CaZnSi2HgSb6 (P-31m); ML-DFT-r2SCAN; formation enthalpy: -0.13 eV per atom
Cr4Te3 (R-3m); ML-r2SCAN+rVV10; formation enthalpy: -0.20 eV per atom
Y2CoSb (P2_1/m); ML-DFT-r2SCAN; formation enthalpy: -0.67 eV per atom
Mn3Be2Zn2Ge4Ir3 (P-42m); ML-DFT-r2SCAN; formation enthalpy: -0.27 eV per atom